Estimates, from a fitted model

Columns: ML-estimated static dielectric constant ε_s; ML-estimated atomic volume Ω [Å³ per atom]; ML-estimated θ_D [K]; ML-estimated heat of formation [eV/atom]; ML-estimated band gap E_g [electronvolts]
Cs₄Ag₂H₃Br₉, 6.5 32.2 108 -1.2 4.1
Ba6CdCo3I2Cl18, 8.6 27.5 191 -2.1 3.3
SbCl, 18.5 30.1 148 -0.55 1.5
Re2C6SO6, 5.4 17.00 219 -0.63 3.0
Bi₀.₇Y₀.₃VO₄, 31.3 13.64 341 -2.3 2.6
ScTiNbO6, 37.7 11.43 614 -3.3 3.6
Ga₀.₉Zn₀.₁Sb₂ [I4₁22], 24.1 28.3 234 -0.13 0.56
NaMgVO₄, 8.0 11.96 550 -2.6 3.5
Dy₀.₅Er₀.₅TiTaO₆, 24.4 11.98 449 -3.4 3.7
Ca₄LaC₃O₁₀ [Cm], 10.3 13.10 438 -2.8 5.6
SrCdB2O4.5S0.5, 9.1 13.01 372 -2.5 3.8
LiGdGaI₃O₁₁, 11.2 14.46 291 -1.3 4.3
EuSbO₄, 13.6 13.02 407 -2.6 3.7
IF₃ (iodine trifluoride), 5.3 17.30 174 -1.3 3.1
ordered Hf₀.₅Zr₀.₅Se₂, 38.6 24.9 202 -1.5 1.0
VO₂F (vanadium dioxyfluoride), 23.3 12.13 393 -2.5 2.3
Zn₃Si₉Co₆Bi₂O₃₀, 9.4 11.54 499 -2.3 3.4
TaTiAl0.5Ga0.5O6, 27.2 10.72 584 -3.1 3.5
Zn₀.₄Ni₀.₆H₄N₂, 6.4 8.44 445 -0.26 3.4
Pb₂MnNiO₆, 27.5 11.54 327 -1.4 1.1
SnGeTeO₆, 16.5 12.92 367 -1.6 3.9
TbTi₀.₉Al₀.₁TaO₆ [Pnma], 33.7 12.17 464 -3.4 3.5
PrTiVO6, 24.2 13.02 443 -3.1 2.7
SrHf₀.₄₄Ti₀.₅₆O₃, 68 12.70 491 -3.6 3.4
Sr₂Cu₀.₃Zn₀.₇Ge₂O₇, 8.8 14.96 385 -2.4 3.4
Sr₃CaTa₂O₉, 25.8 13.98 428 -3.3 4.6
Li₁₂Al₃VB₆O₂₂, 6.9 9.76 634 -2.7 3.8
NaMgP3O9, 6.3 11.93 557 -2.6 8.0
NdTaMoO₆, 28.7 12.93 412 -3.0 1.2
Ca₀.₀₂Ba₁.₉₈TaInCe₀.₀₃₆O₆.₀₅, 26.7 14.36 432 -3.0 4.2
La2NiHfO6, 24.3 12.84 428 -3.3 3.3
Eu2MgGa4H18, 7.8 12.27 302 -0.20 2.9